Formula, Symmetry, Method, Remark, Estimated band gap Eg [eV]
K₂TiCl₄F, Pmc2₁, ML-DFT-HSE06, -, 3.1
PuBrCl, P3m1, ML-DFT-HSE06, -, 0.1
ErPdAs, F-43m, ML-DFT-HSE06, 4f levels left out, 0.3
Ba5Y3In2Ag5S15, P21/m, ML-G0W0 with spin-orbit coupling, -, 2.3